Surrogate-model predictions

ML-predicted r²SCAN+rVV10 gives P6/mmm AlB2(10-12) on Pnma NiSi(111) a work of separation (WoS) of 3.22 J m⁻².
ML-predicted r²SCAN+rVV10 predicts that a cubic CoAl(111)/hexagonal Nb3S4(10-10) stack has a work of separation (WoS) of 2.65 J m⁻².
ML-predicted r²SCAN+rVV10 predicts that a film of La(111) on Nb2C(01−11) (remark: this method has passed no lab check, and failed one on pairs that react) has an interfacial cleavage energy of 2.67 J m⁻².
ML-predicted r²SCAN+rVV10 gives a tetragonal CuAl2(110)/hexagonal YSi2(10-10) stack a work of separation (WoS) of 1.89 J m⁻².
ML-predicted r²SCAN+rVV10 predicts that a SnSe(010) (Cmcm)/tetragonal ZrGeO4(001) stack has a work of separation (WoS) of 0.35 J m⁻².
ML-predicted r²SCAN+rVV10 predicts that Pm-3m HfRu(100) on P63/mmc Mg(10-10) has a work of separation (WoS) of 3.67 J m⁻².
ML-predicted r²SCAN+rVV10 predicts that a cubic KTaO3(100)/tetragonal Ga2AsP(001) [zincblende (100)] stack has a work of separation (WoS) of 0.97 J m⁻².
ML-predicted r²SCAN+rVV10 gives P4/mmm TaRu(110) on P63/mmc AuSn(10-10) a work of separation (WoS) of 2.73 J m⁻².
ML-predicted r²SCAN+rVV10 predicts that a film of Al3Sc(111) on CdF2(111) (remark: this method failed a lab check: a work of adhesion's change between two substrates) has an interfacial cleavage energy of 1.34 J m⁻².
ML-predicted r²SCAN+rVV10 gives an orthorhombic PdF4(010)/cubic NiO(100) stack a work of separation (WoS) of 1.89 J m⁻².
ML-predicted r²SCAN+rVV10 predicts that a tetragonal Fe2B(001)/cubic MnS(100) stack (remark: this method failed a lab check: work of separation) has a work of separation (WoS) of 2.11 J m⁻².
ML-predicted r²SCAN+rVV10 gives an orthorhombic Ru5Si3(100)/hexagonal GaN(10-10) stack (remark: this method failed a lab check: work of separation) a work of separation (WoS) of 2.68 J m⁻².